These calculated values have been blurred a little, so none is exact.

System: As_Si at the a-Ti0.50Si0.50/Si contact (plane 3, site 1, 4 Si neighbours, sample 17); functional: approximate HSE06 + SOC; change in n-type Schottky barrier height: about -0.67 eV.
The approximate r2SCAN functional places the ΔE relative to the closest pair (lowest found, q = -3, d = 4.54 Å) for Sc on Hf's site next to Sr on Hf's site in monoclinic HfO2 (P21/c) at -0.2 eV.
When GaAs on Ge(001) with Si incorporated on Ge sites at the interface (1.55×10¹⁴ cm⁻²) is treated with approximate HSE06, the change in ΔEv and ΔEc (GaAs − Ge) is 0.0 eV.
Within the approximate HSE06 + SOC approximation, the segregation energy relative to the bulk for B_Si at the a-Ti0.50Si0.50/Si contact (plane 2, site 1, 4 Si neighbours, sample 14) takes the value -0.75 eV.
As for a complex of Hf at the Al position and Ga at the Al position (Hf_Al–Ga_Al) in wurtzite aluminum nitride (P6_3mc, #186), the (0/-) acceptor level above the valence band with approximate HSE06 comes out at 5.4 eV.
